# Approximate values from a learned model for known or invented materials (not simulated directly)

We ran ML-r2SCAN on a neutral Sn vacancy in AuSn2 in Fm-3m (Sn-rich) and found that its formation energy before geometry optimization is 0.51 eV.
We ran ML-r2SCAN on SrSm2FeS5 in I4/mcm and found that its bulk modulus B is 70 GPa.
When tetragonal HfCuAu in I4mm, #107 is calculated with ML-r2SCAN, the 700–1350 nm absorption cross section per volume of a sphere in water in the small-particle limit is 4.9 μm²/μm³.
We ran ML-PBEsol on Sc6W21C25 in R-3m and found that its mean atomic volume is 11 Å3/atom.
When monoclinic ScAlSiO5 in C2/c, #15 is calculated with ML-r2SCAN, the elastic stiffness C11 is 339 GPa.
When monoclinic ReHCl6 in P21, #4 is calculated with ML-r2SCAN+rVV10, the DOS effective mass m*_DOS (holes) is 7 m_e.
When triclinic C8H16Cl3N4S2P in P-1, #2 is calculated with ML-r2SCAN, the non-SOC r2SCAN band gap is 3.3 eV.
We ran ML-r2SCAN on a (111)-oriented surface of orthorhombic In2TiO5 (indium titanate) in Cmcm, #63 (from the bulk band edges) and found that its electron affinity χ is 3.8 eV.
We ran ML-r2SCAN on orthorhombic LaAuGa2Al in Imm2, #44 and found that its quasi-static Q_LSPR (−ε1/ε2) at 633 nm is 0.1.
When tetragonal Ca3Be4CdS2O6 in I-42d, #122 is calculated with ML-r2SCAN+rVV10, the CB1–CB2 separation is 0.6 eV.
We ran ML-r2SCAN on a neutral O monovacancy in orthorhombic BaB4O7 (barium tetraborate) in Pmn21, #31 (μ_O at the O-rich limit) and found that its formation energy before geometry optimization is 7 eV.
When tetragonal Rh2PdGa in P4/mmm, #123 is calculated with ML-r2SCAN, the average interband ε₂ between 800 and 2500 nm is 46.